1. rock salt-structured MgO (110)/K (110) interface: ML-r²SCAN+rVV10 (remark: this method failed a lab check) W$_{sep}$ 0.81 J/m²
2. orthorhombic perovskite-structured NaTaO$_3$ (010)/Bi (0001) interface: ML-r²SCAN+rVV10 (remark: this method failed a lab check) W$_{sep}$ 0.28 J/m²
3. ζ-Fe2N-structured V$_2$C (111)/Ir (111) interface: ML-r²SCAN+rVV10 (remark: this method failed a lab check) W$_{sep}$ 4.52 J/m²
4. TiAl-terminated antiperovskite-structured Ti$_3$AlC (001)/Au (111) interface: ML-r²SCAN+rVV10 (remark: this method failed a lab check) W$_{sep}$ 3.24 J/m²
5. Fe2P-structured Pd$_2$Si (0001)/Ir (001) interface: ML-r²SCAN+rVV10 (remark: this method failed a lab check) W$_{sep}$ 4.06 J/m²
6. Ni(111) on Si-ended Mo3Si(110) (A15 structure): ML-r²SCAN+rVV10 (remark: this method failed a lab check) W$_{sep}$ 4.07 J/m²
7. O-terminated delafossite-structured PtCoO$_2$ (0001)/Fe (110) interface: ML-r²SCAN+rVV10 (remark: this method failed a lab check) W$_{sep}$ 4.09 J/m²
8. rutile-structured RuO$_2$ (101)/Zr (0001) interface: ML-r²SCAN+rVV10 (remark: this method failed a lab check) W$_{sep}$ 5.88 J/m²
9. rock salt-structured SrO (001)/Be (0001) interface: ML-r²SCAN+rVV10 (remark: this method failed a lab check) W$_{sep}$ 0.81 J/m²
10. calcium hexaboride-structured LaB$_6$ (111)/Ti (0001) interface: ML-r²SCAN+rVV10 (remark: this method failed a lab check) W$_{sep}$ 3.61 J/m²
11. Hf-terminated aluminium diboride-structured HfB$_2$ (0001)/Li (110) interface: ML-r²SCAN+rVV10 (remark: this method failed a lab check) W$_{sep}$ 2.15 J/m²
12. V-terminated 211 MAX-structured V$_2$AlC (0001)/Fe (110) interface: ML-r²SCAN+rVV10 (remark: this method failed a lab check) W$_{sep}$ 5.27 J/m²
13. Al-terminated 211 MAX-structured Nb$_2$AlC (0001)/Ag (001) interface: ML-r²SCAN+rVV10 (remark: this method failed a lab check) W$_{sep}$ 2.66 J/m²
14. Sr(111) on BaSO4(001) (baryte structure): ML-r²SCAN+rVV10 (remark: this method failed a lab check) W$_{sep}$ 0.50 J/m²
15. monoclinic tungsten trioxide-structured WO$_3$ (001)/Mg (0001) interface: ML-r²SCAN+rVV10 (remark: this method failed a lab check) W$_{sep}$ 2.24 J/m²
16. scheelite-structured CaMoO$_4$ (001)/Li (110) interface: ML-r²SCAN+rVV10 (remark: this method failed a lab check) W$_{sep}$ 1.29 J/m²
17. β-YF3-structured YF$_3$ (010)/CuZn (110) interface: ML-r²SCAN+rVV10 (remark: this method failed a lab check) W$_{sep}$ 0.32 J/m²
18. MoSi-terminated A15-structured Mo$_3$Si (001)/Ir (111) interface: ML-r²SCAN+rVV10 (remark: this method failed a lab check) W$_{sep}$ 4.79 J/m²
19. rock salt-structured VN (001)/Re (0001) interface: ML-r²SCAN+rVV10 (remark: this method failed a lab check) W$_{sep}$ 2.73 J/m²
20. CuZn(110) on Ta2O5(100) (B-type pentoxide structure): ML-r²SCAN+rVV10 (remark: this method failed a lab check) W$_{sep}$ 0.70 J/m²
21. scheelite-structured CaWO$_4$ (001)/Ni (111) interface: ML-r²SCAN+rVV10 (remark: this method failed a lab check) W$_{sep}$ 0.82 J/m²
22. GeO$_2$ (101) (rutile type)/Na (110) interface: ML-r²SCAN+rVV10 (remark: this method failed a lab check) W$_{sep}$ 1.86 J/m²
23. zabuyelite-structured Li$_2$CO$_3$ (001)/Ag (001) interface: ML-r²SCAN+rVV10 (remark: this method failed a lab check) W$_{sep}$ 0.39 J/m²
24. Al-terminated aluminium diboride-structured AlB$_2$ (10$\bar{1}$4)/Rh (001) interface: ML-r²SCAN+rVV10 (remark: this method failed a lab check) W$_{sep}$ 4.59 J/m²
25. Y-terminated aluminium diboride-structured YB$_2$ (11$\bar{2}$1)/Co (0001) interface: ML-r²SCAN+rVV10 (remark: this method failed a lab check) W$_{sep}$ 2.87 J/m²
26. Sn(100) on Co-ended CoSi(111) (FeSi structure): ML-r²SCAN+rVV10 (remark: this method failed a lab check) W$_{sep}$ 1.98 J/m²
27. FeSi-structured RhSi (110)/Ag (001) interface: ML-r²SCAN+rVV10 (remark: this method failed a lab check) W$_{sep}$ 2.14 J/m²
28. W(110) on SiC(11−20) (4H structure): ML-r²SCAN+rVV10 (remark: this method failed a lab check) W$_{sep}$ 4.03 J/m²
29. Pb(111) on ZrSi(210) (FeB structure): ML-r²SCAN+rVV10 (remark: this method failed a lab check) W$_{sep}$ 1.33 J/m²
30. Zr-terminated orthorhombic perovskite-structured CaZrO$_3$ (010)/Pd (111) interface: ML-r²SCAN+rVV10 (remark: this method failed a lab check) W$_{sep}$ 1.50 J/m²
31. anti-anatase-structured Mo$_2$N (001)/Ga (010) interface: ML-r²SCAN+rVV10 (remark: this method failed a lab check) W$_{sep}$ 2.46 J/m²
32. NiAl(110) on TaN-ended TaN(11−21) (ε-TaN structure): ML-r²SCAN+rVV10 (remark: this method failed a lab check) W$_{sep}$ 2.71 J/m²